Neural-network predictions for materials that may not exist (not simulated directly):

- Na8SnSb4 [Fd-3m, no. 227], one sodium and one tin atom with their lattice sites swapped, charge: 0: ML-r2SCAN+rVV10 site-exchange energy for two neighboring atoms 1.64 eV
- Cu3Zn2 [I4/mmm, no. 139], one copper and one zinc atom with their lattice sites swapped, charge: 0: ML-r2SCAN+rVV10 site-exchange energy for two neighboring atoms 0.07 eV
- TiSbO2 [C2/c, no. 15], one titanium and one antimony atom with their lattice sites swapped, charge: 0: ML-r2SCAN+U site-exchange energy for two neighboring atoms 2.51 eV
- La6WO12 [R-3, no. 148], one lanthanum and one tungsten atom with their lattice sites swapped, charge: 0: ML-DFT (r2SCAN) site-exchange energy for two neighboring atoms 1.71 eV
- TaVIn4 [P6322, no. 182], one indium and one vanadium atom with their lattice sites swapped, charge: 0: ML-DFT (r2SCAN) site-exchange energy for two neighboring atoms 1.29 eV
- CoSn2 [Cmce], Co and Sn on each other's sites, charge: 0: ML-DFT (r2SCAN) site-exchange energy for two neighboring atoms 2.54 eV
- ZnAu3 [I4/mmm, no. 139], one gold and one zinc atom with their lattice sites swapped, charge: 0: ML-DFT (r2SCAN) site-exchange energy for two neighboring atoms 0.21 eV
- Er2RhSi3 [P63/mmc, no. 194], one rhodium and one erbium atom with their lattice sites swapped, charge: 0: ML-DFT (r2SCAN) site-exchange energy for two neighboring atoms 4.46 eV
- Ba2Nd2H [P4/mmm, no. 123], one barium and one neodymium atom with their lattice sites swapped, charge: 0: ML-r2SCAN+rVV10 site-exchange energy for two neighboring atoms 0.38 eV
- nickel ferrite [I41/amd, no. 141], one nickel and one iron atom with their lattice sites swapped, charge: 0: ML-r2SCAN+U site-exchange energy for two neighboring atoms 0.18 eV
- FeZr3N4 [Cmmm], Fe and Zr on each other's sites, charge: 0: ML-DFT (r2SCAN) site-exchange energy for two neighboring atoms 1.62 eV
- CdS2 [Pna21, no. 33], one cadmium and one sulfur atom with their lattice sites swapped, charge: 0: ML-DFT (r2SCAN) site-exchange energy for two neighboring atoms 3.78 eV
- ordered Mg0.75Zn0.25S [P-43m, no. 215], one magnesium and one zinc atom with their lattice sites swapped, charge: 0: ML-DFT (r2SCAN) site-exchange energy for two neighboring atoms -0.08 eV
- SrCaBaAs2 [Cmc21, no. 36], one calcium and one strontium atom with their lattice sites swapped, charge: 0: ML-r2SCAN+rVV10 site-exchange energy for two neighboring atoms 0.37 eV
- SnSb2 [P21/c, no. 14], one antimony and one tin atom with their lattice sites swapped, charge: 0: ML-DFT (r2SCAN) site-exchange energy for two neighboring atoms 0.24 eV
- Ba3ZnTi4O12 [I4mm, no. 107], one barium and one zinc atom with their lattice sites swapped, charge: 0: ML-DFT (r2SCAN) site-exchange energy for two neighboring atoms 3.03 eV
- ordered Ga0.75Sc0.25N [P-43m, no. 215], one scandium and one gallium atom with their lattice sites swapped, charge: 0: ML-DFT (r2SCAN) site-exchange energy for two neighboring atoms 0.48 eV
- Ni3ZnAl6 [P-3m1, no. 164], one aluminum and one nickel atom with their lattice sites swapped, charge: 0: ML-DFT (r2SCAN) site-exchange energy for two neighboring atoms 1.91 eV
- PbSnS2 [R3m, no. 160], one lead and one tin atom with their lattice sites swapped, charge: 0: ML-r2SCAN+rVV10 site-exchange energy for two neighboring atoms -0.14 eV
- BaYCuO3 [P2/c, no. 13], one yttrium and one barium atom with their lattice sites swapped, charge: 0: ML-DFT (r2SCAN) site-exchange energy for two neighboring atoms 2.08 eV
- ordered In0.25Al0.75N [Cm, no. 8], one aluminum and one indium atom with their lattice sites swapped, charge: 0: ML-DFT (r2SCAN) site-exchange energy for two neighboring atoms -0.75 eV
- Cs6Mg2Pd2Pt5 [P63/mcm, no. 193], one cesium and one platinum atom with their lattice sites swapped, charge: 0: ML-DFT (r2SCAN) site-exchange energy for two neighboring atoms 2.57 eV
- Sm2YAg3As3 [I213], Ag and As on each other's sites, charge: 0: ML-DFT (r2SCAN) site-exchange energy for two neighboring atoms 1.77 eV
- WAu2 [Cmc21, no. 36], one gold and one tungsten atom with their lattice sites swapped, charge: 0: ML-DFT (r2SCAN) site-exchange energy for two neighboring atoms 1.60 eV
- In2NbO5 [P2/c, no. 13], one oxygen and one indium atom with their lattice sites swapped, charge: 0: ML-DFT (r2SCAN) site-exchange energy for two neighboring atoms 4.67 eV
- Ba5Bi5As2 [P3], As and Bi on each other's sites, charge: 0: ML-r2SCAN+rVV10 site-exchange energy for two neighboring atoms -0.07 eV
- Nb2Pt [I4/mcm, no. 140], one platinum and one niobium atom with their lattice sites swapped, charge: 0: ML-DFT (r2SCAN) site-exchange energy for two neighboring atoms 1.50 eV
- ScSiSe3 [P-31m, no. 162], one silicon and one scandium atom with their lattice sites swapped, charge: 0: ML-r2SCAN+rVV10 site-exchange energy for two neighboring atoms 2.69 eV
- Ge2Ga3 [P-3m1, no. 164], one gallium and one germanium atom with their lattice sites swapped, charge: 0: ML-DFT (r2SCAN) site-exchange energy for two neighboring atoms 0.18 eV
- Pt3Ge [P42/n, no. 86], one germanium and one platinum atom with their lattice sites swapped, charge: 0: ML-DFT (r2SCAN) site-exchange energy for two neighboring atoms 1.92 eV
- V6RuRh [Cmmm], Rh and Ru on each other's sites, charge: 0: ML-DFT (r2SCAN) site-exchange energy for two neighboring atoms -0.20 eV
- filled skutterudite SrPt4Ge12, one germanium and one platinum atom with their lattice sites swapped, charge: 0: ML-DFT (r2SCAN) site-exchange energy for two neighboring atoms 1.41 eV